Estimates, from a fitted model

For each compound: ML-estimated formation enthalpy [eV/atom]; ML-estimated melting point [K]
HoCa₃: 0.02 1000
VCoO₄: -1.88 1500
PtTl₃: -0.13 780
Ag₂CuO₂: -0.41 1100
SnB: 0.05 1100
Dy₀.₀₆Y₂.₉₄Al₂: -0.46 1400
Mn₅CoO₆ (space group C2/m): -1.89 1800
Rb6Na3Y2Lu3Cl24: -2.46 960
CaBF₅: -3.61 750
Cs₂CdAg₂I₃Br₃: -1.10 720
K₄Ag₁₆Si₃O₁₆: -1.11 1000
NaTe₂: -0.51 680
Si₇Pd₃ (space group Im-3m): -0.28 1100
Li₄BrN: -0.91 1000
Tb₂BiI₉: -1.14 900
La0.36O0.64: -3.58 2500